Machine-learning estimates, not calculations

P213 PtAl(110) on C2/m NbAs2(20-1) / estimated r2SCAN+rVV10 / W_sep: 2.39 J/m2
BiTaO₄ (010) covered by BaSiN₂ (010) / estimated r2SCAN+rVV10 / W_sep: 0.56 J/m2
Ti₅Te₄ (110) covered by Re (101̄0) / estimated r2SCAN+rVV10 / W_sep: 2.03 J/m2
MgAl₂O₄ (110) covered by SrHg (110) / estimated r2SCAN+rVV10 (remark: this method failed a lab check: work of separation) / W_sep: 1.17 J/m2
HfTe₂ (0001) covered by Pd (100) / estimated r2SCAN+rVV10 / W_sep: 1.52 J/m2
Pb₃O₄ (100) covered by TiSi (210) / estimated r2SCAN+rVV10 (remark: this method failed a lab check: work of separation) / W_sep: 2.69 J/m2
6H SiC (0001)A covered by Co₂Al₉ (101) / estimated r2SCAN+rVV10 (remark: this method failed a lab check: work of separation) / W_sep: 4.42 J/m2
NiGe (101) covered by Cu (110) / estimated r2SCAN+rVV10 / W_sep: 3.18 J/m2
Cd(0001) on Ti-ended Ti3SiC2(0001) (312 MAX structure) / estimated r2SCAN+rVV10 (remark: this method has passed no lab check, and failed one on pairs that react) / W_sep: 3.06 J/m2
Nb₃Sn (100) covered by ZrB₂ (112̄0) / estimated r2SCAN+rVV10 / W_sep: 4.57 J/m2
CaO (001)–La (001) interface / estimated r2SCAN+rVV10 (remark: this method failed a lab check: a work of adhesion's change between two substrates) / W_sep: 0.7 J/m2
WSi₂ (101) covered by Ag (100) / estimated r2SCAN+rVV10 / W_sep: 2.27 J/m2